Mg2TaVO6 in R3, no. 146 by ML-HSE → estimated bandgap 3.1 eV
LiRuF5 in C2/c, no. 15 by ML-HSE → estimated bandgap 2.8 eV
In4S in I4/m by ML-HSE → estimated bandgap 0.0 eV
GeBO3 in R-3, no. 148 by ML-HSE → estimated bandgap 5.2 eV